ML estimates for real and hypothetical materials (not calculations)

Crystal; Symmetry; Functional; Remark; Result
H₃K₂O₂V; Pnma; ML-r²SCAN; -; estimated bandgap energy 3.11 eV
V2H on c-BN(001); -; ML-r2SCAN with HSE06 band edges; this method failed a lab check; φ_Bn 3.00 eV